In place of calculations or measurements, all entries below give a machine-learned model's estimate of what the named method would yield. Some random noise has been added.

Evaluating the incremental binding energy (separate cluster and interstitial minus the combined complex, all neutral) for one vanadium atom in an interstitial position trapped by a monovacancy with two P substituted in its first shell in Si with ML-HSE06 gives about 3.1 eV.
This section concerns a complex of the Bi_Sb substitutional defect and an interstitial Al atom at nearest-neighbour separation in GaSb (F-43m), whose binding energy (cost of moving the two defects far apart, all species neutral) in ML-HSE06 is 0.2 eV.
Estimated interstitial-to-cluster binding energy for an extra Fe atom between lattice sites attached to a vacant site bordered by two B in substitutional positions in Ge (remark: all defects neutral) (ML-HSE06): 3.8 eV.
We report the ML-HSE06 overall cluster binding energy (all species neutral, positive when more stable than the fully separated parts) for the vacancy-dopant cluster Bi2Al2V in Ge as 3.9 eV.
In the case of interstitial Mn at the interface that SiGe(001) forms with MoIr (remark: an idealized interface), the segregation energy from ML-r2SCAN is -2.2 eV.
Going by ML-r2SCAN+rVV10, the relaxed film-substrate work of separation for Pt3Sn(111) deposited over 0.42 ML of H on CaF2(111) (fluorite structure) (remark: this method failed a lab check: a work of adhesion's change between two substrates) should be 0.39 J/m².
With ML-r2SCAN, the interface segregation energy (lowest-energy interface site minus semiconductor bulk site) for one Ti atom in an interstitial position at the buried interface of TaNi2Ga (relaxed from COD 1522471)-covered Si(110) (remark: an idealized interface) is -1.41 eV.
Within ML-HSE06, the pair dissociation energy (energy needed to split the neutral pair into isolated neutral defects) for Ta at a site normally held by Ge adjacent to an interstitial Mn atom in germanium comes to about 2.2 eV.
Result for the interface between Al(111) and Ti-ended aluminium diboride-type TiB2(0001) containing 1.4e15 H atoms per square centimetre (remark: this method has passed no lab check, and failed one on pairs that react), ML-r2SCAN+rVV10 level, work of separation (relaxed separated slabs minus the joined interface, per unit area, with the impurity on its preferred side): about 1.30 J/m2.
For Ge with an extra Co atom between lattice sites sitting right next to the Na-on-Ge substitution, the defect binding energy (pair and separate parts all uncharged, positive means bound) expected from ML-HSE06 is 2.3 eV.
The ML-HSE06 prediction for the interstitial detachment energy (cost of moving the added interstitial far from the cluster, all species neutral) of interstitial Cl bound to the dopant-decorated vacancy CV in silicon is 4.6 eV.
ML-r2SCAN+rVV10 predicts the interfacial work of separation for a layer of Pt(111) on a substrate of La-ended X1 oxyorthosilicate-type La2SiO5(010) with an amount of B equivalent to 0.60 ML sandwiched between them (remark: this method failed a lab check: a work of adhesion's change between two substrates) to be about 2.2 J/m².
With the ML-r2SCAN functional, the segregation energy (final minus initial energy as the dopant leaves the semiconductor interior for the best interface site) for Be on the Si sublattice at the buried interface of TiGa3-covered Si(001) (remark: an idealized interface) works out to -2.2 eV.
